## YScTeSe (R3m), (01-15) surface
an ML model of the study of adsorption in HSE06 (starting from r²SCAN's structures) results
ΔE_O* (HSE06): -2.65 eV

## Ga2TiO5 (C2/c), (111) surface
ML-r²SCAN results
r2SCAN E_ad(CO): -0.60 eV

## Ir7In (Fm-3m), (111) surface
ML-r²SCAN results
r2SCAN E_ad(H₂O): -0.54 eV

## Hf₂AgGa₃ (Cm), (010) slab
ML-r²SCAN results
r2SCAN E_ad(H₂O): -0.92 eV

## V5Si5Se4S (P4/n), (100) surface
an ML model of the study of adsorption in HSE06 (starting from r²SCAN's structures) results
ΔE_Cl* (HSE06): -1.18 eV

## V3Ni4Ge4 (Immm), (001) surface
ML-RPBE results
energy of nitrogen adsorption with the revised Perdew–Burke–Ernzerhof (RPBE) functional: -0.58 eV

## Nb₁₂Sn₂GeSb (Fm3̄), (100) slab
an ML model of the study of adsorption in HSE06+D4 (starting from r²SCAN's structures) results
adsorption energy of oxygen from HSE06 with the D4 dispersion correction: -2.64 eV

## Y₂Co₂Ni₂SnSb (F4̄3m), (110) slab
ML-r²SCAN results
r2SCAN E_ad(CO): -2.46 eV

## Pt₃AuBi₈ (R3̄), (011̄2) slab
ML-RPBE results
RPBE adsorption energy of OOH: 3.77 eV

## Sr₂YNiPO₃ (P4/nmm), (001) slab
ML-RPBE results
energy of oxygen adsorption with the revised Perdew–Burke–Ernzerhof (RPBE) functional: 0.47 eV

## Zr₄RhCu (P4/mmm), (113) slab
ML-r²SCAN results
r²SCAN adsorption energy of O: -3.47 eV

## Zr₅NiSb₃ (P6₃/mcm), (0001) slab
ML-RPBE results
energy of hydrogen adsorption with the revised Perdew–Burke–Ernzerhof (RPBE) functional: -1.08 eV

## LaCo₇ (Fm3̄m), (110) slab
ML-RPBE results
RPBE adsorption energy of CO: -1.72 eV

## SrVP (P4/nmm), (001) slab
ML-r²SCAN results
r²SCAN adsorption energy of O: -2.22 eV

## MnY₂O₄ (Fd3̄m), (310) slab
an ML model of the study of adsorption in HSE06+D4 (starting from r²SCAN+rVV10's structures) results
adsorption energy of sulfur from HSE06 with the D4 dispersion correction: -1.12 eV

## HfGeSi (I4̄3m), (100) slab
ML-RPBE results
energy of hydrogen adsorption with the revised Perdew–Burke–Ernzerhof (RPBE) functional: -0.17 eV

## CuAu6Zn8 (R-3), (0001) surface
an ML model of the study of adsorption in HSE06 (starting from r²SCAN's structures) results
ΔE_H* (HSE06): 0.14 eV

## Y₄InSe₃ (R3̄m), (0001) slab
ML-RPBE results
RPBE adsorption energy of COOH: -2.22 eV

## Fe3Pd5 (Cmmm), (130) surface
an ML model of the study of adsorption in HSE06+D4 (starting from r²SCAN's structures) results
adsorption energy of chlorine from HSE06 with the D4 dispersion correction: -1.66 eV

## GdTiSe₂ (R3̄m), (011̄2) slab
an ML model of the study of adsorption in HSE06 (starting from r²SCAN's structures) results
HSE06 adsorption energy of OH: -1.61 eV

## PtSi₃P₄ (I4̄2m), (110) slab
ML-RPBE results
RPBE adsorption energy of CO: -0.66 eV

## Rh4GaAlAs2 (Pm), (011) surface
an ML model of the study of adsorption in HSE06 (starting from r²SCAN's structures) results
HSE06 adsorption energy of H₂O: -0.56 eV

## Ba₂Sr₇Si₃Pd₄ (P4/mmm), (110) slab
ML-RPBE results
energy of sulfur adsorption with the revised Perdew–Burke–Ernzerhof (RPBE) functional: -2.85 eV

## EuMg₂As₂ (P3̄m1), (011̄3) slab
an ML model of the study of adsorption in HSE06+D4 (starting from r²SCAN's structures) results
OH adsorption energy (HSE06+D4): -1.56 eV